Approximate values: calculated results with some random noise added.

Our approximate DFT-r2SCAN estimate of the upper bound on the migration barrier (in all three dimensions) for diffusion of aluminum-site silicon via aluminum vacancies in monoclinic Al2O3 (C2/m, θ-phase, charge state -2) is about 3.9 eV.
This section concerns diffusion of oxygen-site fluorine via oxygen vacancies in monoclinic ZrO2 (P2_1/c, monoclinic, charge state +3) (remark: The guest and the vacancy have formal charges of one sign, so they may repel, and be kept together only by the definition), whose upper bound on the migration barrier (in all three dimensions) in approximate DFT-r2SCAN is 1.86 eV.
Modelling sulfur diffusing interstitially in monoclinic ZrO2 (P2_1/c, monoclinic, charge state -2) (remark: r2SCAN's barrier changed by +0.90 eV from the smaller supercell to the larger, so it may not be converged in the cell's size; The r2SCAN search in 240 sites also met a path whose top is at only about 1.1 eV) with approximate DFT-r2SCAN, one finds that the upper bound on the migration barrier (in all three dimensions) is about 3.78 eV.
Q: What is the approximate DFT-r2SCAN upper bound on the migration barrier (in all three dimensions) for iron diffusing interstitially in monoclinic HfO2 (P2_1/c, monoclinic, charge state 0, unpaired electrons: 2)? A: 2.8 eV.
Our approximate DFT-r2SCAN estimate of the upper bound on the migration barrier (in all three dimensions) for fluorine diffusing interstitially in tetragonal ZrSiO4 (I4_1/amd, zircon-type, charge state -1) is 0.26 eV.
Density functional theory with approximate DFT-r2SCAN puts the upper bound on the migration barrier (in all three dimensions) for K migration by the interstitial mechanism in Al2O3 (C2/m, θ-phase, charge +1) at about 3.44 eV.
The approximate DFT-r2SCAN data give the upper bound on the migration barrier (in all three dimensions) for diffusion of tantalum-site manganese via tantalum vacancies in hexagonal TaN (P-6m2, WC-type) as about 3.8 eV.
With exchange and correlation described by approximate DFT-r2SCAN, the upper bound on the migration barrier (in all three dimensions) for tungsten diffusing interstitially in tetragonal HfSiO4 (I4_1/amd, zircon-type, charge state +6) is 1.8 eV.
According to approximate DFT-r2SCAN, the upper bound on the migration barrier (in all three dimensions) for argon diffusing interstitially in tetragonal SnO2 (P4_2/mnm, rutile, charge state 0) equals 2.7 eV.
The approximate DFT-r2SCAN value of the upper bound on the migration barrier (in all three dimensions) for Ru migration by the interstitial mechanism in La2O3 (P-3m1, hexagonal, charge +2) (remark: If the spin changes on the way, to 2 unpaired electrons, the barrier in r2SCAN could be as low as 2.71 eV; If the spin changes on the way, to 2 unpaired electrons, the barrier in HSE06 could be as low as 2.69 eV) is 4.0 eV.
The approximate DFT-r2SCAN number for the upper bound on the migration barrier (in all three dimensions) of Ga migration by the vacancy mechanism in NiSi (Pnma, orthorhombic, on Ni's site, paired with a vacancy of Ni) is about 2.3 eV.
